| formula | space group | case | theory | remark | result |
|---|---|---|---|---|---|
| Ag2Mg2Pd3 | R-3m, no. 166 | (10-11) surface | ML-DFT (r2SCAN) | - | γ_surf 1.24 J/m^2 |
| O-terminated diamond (100)–W5Si3 interface | - | - | ML-DFT (r2SCAN) | - | interfacial energy per unit area (γ_int) -1.52 J/m^2 |
| amorphous Si54H22N24 at 2.321 g/cm³ | - | - | ML-DFT (r2SCAN) | a learned potential made the glass | εs 10.9 |
| Ia-3 Tm2O3(110) on F-43m ZrCoBi(110) | - | - | ML-r2SCAN+rVV10 | this method failed a lab check | separation work 1.39 J/m^2 |
| β-Al1.25Ga0.75O3/β-Ga2O3 on β-Ga2O3(−201) | - | - | an ML model of a dielectric-dependent hybrid + SOC | this method failed a lab check | conduction-band edge of the second layer above that of the first layer -1.04 eV |
| Fe6NiGe2 | P-62m | neutral Ge vacancy, Ge-rich | ML-DFT (r2SCAN) | - | formation energy 1.81 eV |
| AsCaFTi | P4/nmm, no. 129 | - | ML-hybrid DFT (HSE06) | - | predicted band gap 0.00 eV |
| BiOCl monolayer/Cr (110) interface | - | - | ML-r2SCAN+rVV10 | - | unrelaxed work of adhesion 1.52 J/m^2 |
| Ag4F10Sb | C2/m, no. 12 | - | ML-r2SCAN+rVV10 | - | predicted band gap 0.00 eV |
| double-layer InS | - | - | ML-r2SCAN+rVV10 | this method failed a lab check | interfacial work of separation 0.244 J/m^2 |
| BeO | P4_2/mnm, no. 136 | lithium dopant on a beryllium site | ML-r2SCAN with HSE06 band edges | further charges may be stable | charge-state transition level (0/1−) referenced to the VBM 1.85 eV |
| C7H6N6O6 | P-1, no. 2 | - | ML-hybrid DFT (HSE06) | - | predicted band gap 3.19 eV |
| In4PY5 | P4/mmm, no. 123 | - | ML-DFT (r2SCAN) | - | elastic shear modulus 29.5 GPa |
| La3Ag2Au | Cmmm | - | ML-DFT (r2SCAN) | - | formation energy -0.45 eV atom⁻¹ |
| monolayer GaSe on PtTe | - | - | ML-r2SCAN+rVV10 | - | unrelaxed work of adhesion 0.28 J/m^2 |
| amorphous Ti52Si23Zn16Cr9 oxide | - | - | ML-DFT (r2SCAN) | a learned potential made the glass | εs 16.0 |
| Zr3Ti4Ge2O18 | P1 | at 300 K | ML-DFT (r2SCAN) | - | lattice thermal conductivity without isotope scattering 3.6 W/m·K |
| amorphous Ti42Hf31Al27 oxide | - | - | ML-r2SCAN+rVV10 | a learned potential made the glass | E_form -3.42 eV atom⁻¹ |
| I3Li6N | Ibca, no. 73 | iodine self-interstitial | ML-r2SCAN with HSE06 band edges | further charges may be stable | charge-state transition level (1+/0) referenced to the VBM 1.33 eV |
| Al4MgY5 | P4/mmm, no. 123 | - | ML-hybrid DFT (HSE06) | - | predicted band gap 0.00 eV |
| NbIr3 (110) (Pm-3m)/La2Hf2O7 (110) (Fd-3m) interface | - | - | ML-r2SCAN+rVV10 with HSE06 band edges | this method failed a lab check | Schottky barrier height for electrons 2.16 eV |
| Re (10-10) (P6_3/mmc)/Sc2Se3 (001) (Fddd) junction | - | - | ML-r2SCAN+rVV10 | this method failed a lab check | separation work 1.90 J/m^2 |
| Ag6Cd3S3Sb4Te9 | P1, no. 1 | - | ML-DFT (r2SCAN) | - | r2SCAN-BTE orientationally averaged lattice thermal conductivity at room temperature in the isotopically pure limit 0.44 W/m·K |
| non-crystalline SnO2-MgO-SiO2-In2O3 (molar ratio 69.1:13.6:12.6:4.7) | - | - | ML-r2SCAN+rVV10 | a learned potential made the glass | E_form -2.01 eV atom⁻¹ |